Output of a DFT surrogate for real and hypothetical materials:

ML-HSE06 hybrid DFT predicts that melt-quenched amorphous silicon tantalum aluminum oxynitride (Ta/(Si+Ta+Al) = 0.38, Al/(Si+Ta+Al) = 0.12, N/(N+O) = 0.1) (remark: a learned potential made the glass) has a predicted bandgap energy with band tails included of 4.09 eV.
ML-r2SCAN+rVV10 predicts that rhombohedral AgScSeS (R3m, rhombohedral) (at 300 kelvin) has a lattice thermal conductivity without isotope scattering of 1.34 W m-1 K-1.